These calculated values have been blurred a little, so none is exact.

Within the approximate r2SCAN+rVV10 approximation, the ideal work of separation for Ir(111) on La2O3(0001) (A-type sesquioxide structure) (remark: this method failed a lab check: a work of adhesion's change between two substrates) takes the value about 1.59 J m⁻².
The approximate DFT (r2SCAN) value of the migration barrier in all three dimensions for Al_i diffusion in zinc-blende gallium antimonide (F-43m, q=+1) is 1.30 eV.
Approximate r2SCAN+rVV10 with HSE06 band edges predicts the valence band discontinuity ΔE_v (positive if higher in RbAlF4) for layered LiNbO2(0001) covered by tetragonal RbAlF4(001) to be -6.8 eV.
Applied to the hydrogen–aluminum complex (H_i–Al_Sc) in C-type scandium oxide, approximate hybrid DFT (HSE06) gives the metastable E(0/+) - E_VBM as about 6.00 eV.
